Machine-learning estimates, not calculations

film of TaB₂(101̄2) [P6/mmm] on Sn(100) [I4₁/amd] | surrogate r2SCAN+rVV10 | work of separation: 2.53 J/m²
Cmcm SrSn(001) on P63/mmc NiSb(10-10) | surrogate r2SCAN+rVV10 | work of separation: 1.34 J/m²
film of Ir₃Ge₇(110) [Im3̄m] on TaRu(101) [P4/mmm] | surrogate r2SCAN+rVV10 | work of separation: 3.53 J/m²
film of TiB₂(0001) [P6/mmm] on MgB₉N(0001) [R3̄m] | surrogate r2SCAN+rVV10 (remark: this method failed a lab check: work of separation) | work of separation: 4.37 J/m²